# Predictions of a model fitted to DFT for possibly hypothetical materials

| formula | symmetry | system | theory | surface energy σ [J/m^2] |
|---|---|---|---|---|
| Pd15In16 | Fm-3m | (110) surface | ML-DFT-r2SCAN | 0.91 |